Learned estimates of DFT results for real and hypothetical materials

Crystal  Theory  Remark  Young's modulus [GPa]
non-crystalline 34.6Ta2O5-49.6HfO2-8.3Nb2O5-7.5La2O3 (mol%)  ML-r2SCAN+rVV10  a learned potential made the glass  102